Estimated by a model fitted to DFT

compound & space group & case & method & remark & result \\
\hline
monoclinic HfO2 & - & Ti in place of one Hf atom next to a K interstitial & ML-estimated HSE06 & shallow levels aren't counted & ε(+2/+1) − E_V 0.25 eV \\
alpha-Al2O3 & R-3c & Na at a site normally held by Al and a vacancy on the Al sublattice on neighbouring sites & ML-HSE06 & shallow levels aren't counted & thermodynamic charge transition level (+1/0) from the valence band 1 eV \\
wurtzite GaN & P63mc & complex of yttrium replacing a gallium atom and a vacant gallium site & estimated HSE06 & shallow levels aren't counted & +1/0 ionization level above the VBM 0.62 eV \\